Neural-network predictions for possibly hypothetical materials (not calculations)

trigonal Mg2Sc2Te5 (P-3m1)
functional: ML-r2SCAN+rVV10
mean electron effective mass: 0.7 electron masses

Zn0.875Cd0.125O–In0.25Al0.5625Ga0.1875N heterointerface, pseudomorphic on Al0.625Ga0.375N(0001)
functional: ML-HSE06 + spin-orbit coupling
remark: this method failed a lab check
electron barrier from the first layer into the second: 0.6 eV